According to ML-HSE06, rhombohedral KNa2BiCl6 [R-3, no. 148] has a predicted energy gap of 5.09 eV.
According to ML-r2SCAN, Cu27Ag13 [P1] has a shear modulus of 38.9 GPa.